A fitted model's guesses (not first-principles results).

ML-r²SCAN with HSE06 band edges run on Ba3Si2O7 [I4/mmm], As_Si defect (remark: further charges may be stable) finished: trap level E_t − E_v (-1/0) = 2.91 eV